Estimated by a model fitted to DFT

formula	theory	remark	work of separation [J/m²]
hexagonal Mg(0001)/orthorhombic BiTi8O7(010)	ML-estimated r2SCAN+rVV10	-	1.11
tetragonal YVO4(110)/orthorhombic InS(101)	ML-estimated r2SCAN+rVV10	-	0.71
Cmc21 Ag5SbS4(110) on I-42d SiO2(101)	ML-estimated r2SCAN+rVV10	-	1.6
P63/mmc Ti(0001) on Pm-3m Ba3SnO(110)	ML-estimated r2SCAN+rVV10	-	1.42
hexagonal Co(0001)/tetragonal LaOBr(001)	ML-estimated r2SCAN+rVV10	this method failed a lab check: work of separation	0.37
Be(0001)/Ta-terminated tungsten carbide-structured TaN(10−11) interface	ML-estimated r2SCAN+rVV10	this method has passed no lab check, and failed one on pairs that react	4
Zn(0001)/N-terminated Ti3AlN(111) interface	ML-estimated r2SCAN+rVV10	this method has passed no lab check, and failed one on pairs that react	1.69
cubic Rh(110)/cubic Pd(111)	ML-estimated r2SCAN+rVV10	-	3.93
cubic CdTe(110)/cubic LiBr(110)	ML-estimated r2SCAN+rVV10	-	0.23
R-3c Ni3C(11-23) on P6/mmm ThNi2(0001)	ML-estimated r2SCAN+rVV10	-	4.3
rhombohedral LaAlO3(10-14)/rhombohedral BiAlO3(11-20)	ML-estimated r2SCAN+rVV10	-	3.51
tetragonal Ta3B2(100)/orthorhombic Ti2Se(010)	ML-estimated r2SCAN+rVV10	-	3.83
rhombohedral HgIn(01-12)/cubic HfRu(100)	ML-estimated r2SCAN+rVV10	-	3.08
P-6m2 WC(10-11) on P63/mmc Hf(10-10)	ML-estimated r2SCAN+rVV10	-	4.75
Cmcm Pd3S(001) on P-3m1 Sb2Te(0001)	ML-estimated r2SCAN+rVV10	-	1.64
orthorhombic PtSi(101)/cubic InP(111)B	ML-estimated r2SCAN+rVV10	this method failed a lab check: work of separation	1.71
cubic VIr3(100)/orthorhombic YCuS2(100)	ML-estimated r2SCAN+rVV10	this method failed a lab check: work of separation	2.42
Pm-3m CsCl(100) on Pm-3m SrTiO3(100)	ML-estimated r2SCAN+rVV10	-	0.47
Ni(001)/GaN(11−20) interface	ML-estimated r2SCAN+rVV10	this method failed its lab check	2.69
cubic Al(100)/tetragonal Co2B(101)	ML-estimated r2SCAN+rVV10	-	4.15
Pm-3m RuAl(110) on I-42d CuInSe2(101)	ML-estimated r2SCAN+rVV10	this method failed a lab check: work of separation	1.69
P212121 GeF2(101) on P63mc BeO(10-10)	ML-estimated r2SCAN+rVV10	-	0.71
Immm LiC(101) on P-3m1 Nd2O2Se(01-11)	ML-estimated r2SCAN+rVV10	-	0.95
Os(0001) on V2O5(001) (shcherbinaite structure)	ML-estimated r2SCAN+rVV10	this method failed a lab check: a work of adhesion's change between two substrates	1.09
P63/mmc Tb(0001) on Im-3m Nb(110)	ML-estimated r2SCAN+rVV10	-	3.11
cubic Cu(100)/orthorhombic Cu3PSe4(010)	ML-estimated r2SCAN+rVV10	this method failed a lab check: work of separation	1.51
R-3 Y6WO12(01-12) on P21/c Ba3P14(010)	ML-estimated r2SCAN+rVV10	-	1.12
cubic SrMg(111)/tetragonal Ba2OTe(001)	ML-estimated r2SCAN+rVV10	this method failed a lab check: work of separation	0.53
tetragonal MoO2(101)/rhombohedral B6O(01-12)	ML-estimated r2SCAN+rVV10	this method failed a lab check: work of separation	3.81
cubic YH2(111)/orthorhombic ScSi(111)	ML-estimated r2SCAN+rVV10	-	1.7
hexagonal MnAs(10-10)/rhombohedral PtCoO2(0001)	ML-estimated r2SCAN+rVV10	-	3.85
cubic Al(111)/tetragonal BaMoO4(101)	ML-estimated r2SCAN+rVV10	this method failed a lab check: work of separation	0.62